## tetragonal Co1 Mn1 Pd2 (#123)
ML-r²SCAN results
transverse sound speed: 2.6 km/s

## orthorhombic Ni1 Sn4 (#68)
ML-r²SCAN results
transverse sound speed: 2.0 km/s